Machine-learning estimates, not calculations

We ran estimated r2SCAN+rVV10 on P63/mmc TlInS2(0001) on Fd-3m Ge(110) and found that its work of separation is 0.57 J/m². When HfB2(11-20) (P6/mmm)/Nb3Sn(100) (Pm-3n) is calculated with estimated r2SCAN+rVV10, the work of separation is 4.75 J/m². We ran estimated r2SCAN+rVV10 on NbIr3(100) (Pm-3m)/LaMg3(100) (Fm-3m) and found that its work of separation is 3.68 J/m². We ran estimated r2SCAN+rVV10 on Y2BiO2(101) (I4/mmm)/ScNi2(110) (Fd-3m) and found that its work of separation is 2.35 J/m². When MoP2(010) (Cmc2_1)/ZrN(100) (Fm-3m) is calculated with estimated r2SCAN+rVV10, the work of separation is 1.85 J/m². We ran estimated r2SCAN+rVV10 on Ac(110) (Fm-3m)/Ta3AlC2(0001) (P6_3/mmc) and found that its work of separation is 2.54 J/m². When Co2FeAl(110) (Fm-3m)/CsICl2(01-12) (R-3m) is calculated with estimated r2SCAN+rVV10 (remark: this method failed a lab check: work of separation), the work of separation is 1.66 J/m². When ZnSe2(110) (Pa-3)/MgSe2(110) (Pa-3) is calculated with estimated r2SCAN+rVV10, the work of separation is 1.44 J/m².